Machine-learning estimates, not calculations

Task: estimate the ML-predicted r2SCAN+rVV10 result for a film of Ni(100) (Fm-3m) on Ni2Si(100) (Pnma).
Answer: W_sep 4.3 J m⁻²

Q: What does ML-predicted r2SCAN+rVV10 give for the Ti(0001)–ZrO2(001) (tetragonal zirconia type) interface (remark: this method failed a lab check: a work of adhesion's change between two substrates)?
A: The W_sep is 3.4 J m⁻².

Task: estimate the ML-predicted r2SCAN+rVV10 result for a film of ScRh3(100) (Pm-3m) on IrSi(101) (Pnma).
Answer: W_sep 4.4 J m⁻²

Task: estimate the ML-predicted r2SCAN+rVV10 result for Fd-3m YNi2(100) on I4/mmm VNi3(001).
Answer: W_sep 4.5 J m⁻²

Q: What does ML-predicted r2SCAN+rVV10 give for a film of TbZn(110) (Pm-3m) on TiO2(101) (P42/mnm) (remark: this method failed a lab check: work of separation)?
A: The W_sep is 2.3 J m⁻².

Q: What does ML-predicted r2SCAN+rVV10 give for a film of Nb2GaC(0001) (P63/mmc) on Ni2In3(10-10) (P-3m1)?
A: The W_sep is 3.9 J m⁻².

Q: What does ML-predicted r2SCAN+rVV10 give for a film of Pt(110) (Fm-3m) on YZn(111) (Pm-3m)?
A: The W_sep is 5.5 J m⁻².

Task: estimate the ML-predicted r2SCAN+rVV10 result for a film of Cu(100) (Fm-3m) on TiC(100) (Fm-3m).
Answer: W_sep 2.4 J m⁻²

Q: What does ML-predicted r2SCAN+rVV10 give for a film of Ni(111) (Fm-3m) on ZrIr3(100) (Pm-3m)?
A: The W_sep is 4.8 J m⁻².

Q: What does ML-predicted r2SCAN+rVV10 give for a film of InAs(110) (F-43m) on K2O(110) (Fm-3m)?
A: The W_sep is 1.2 J m⁻².

Q: What does ML-predicted r2SCAN+rVV10 give for a film of ZnSe(110) (F-43m) on Al2TiO5(010) (Cmcm)?
A: The W_sep is 0.4 J m⁻².

Task: estimate the ML-predicted r2SCAN+rVV10 result for a film of ZrW2(100) (Fd-3m) on HfW2(100) (Fd-3m).
Answer: W_sep 7.5 J m⁻²